Surrogate-model predictions

| Crystal | Space group | System | Functional | Pair binding energy for Ca_Al^× + N_i^•• -> (Ca_Al–N_i)^•• (energy released on pairing) [eV] |
|---|---|---|---|---|
| alpha-Al2O3 | R-3c | Ca-N pair (Ca_Al–N_i) | surrogate HSE06 hybrid DFT | 1.29 |